NbAu6 [No. 12] was studied in ML-r2SCAN, where its estimated bandgap equals 0.0 eV.
La–As glass (22 at.% La and 78 at.% As) was studied in ML-r2SCAN+rVV10 (remark: a learned potential made the glass), where its density equals 5.6 g cm⁻³.
Within ML-LDA, La2NiGe [No. 11] is found to have a shear modulus of 23 GPa.
Within ML-r2SCAN, a neutral Ge vacancy in Cu2MgGeSeS3 [Cm] (Ge-rich) is found to have a ΔEf of 3.5 eV.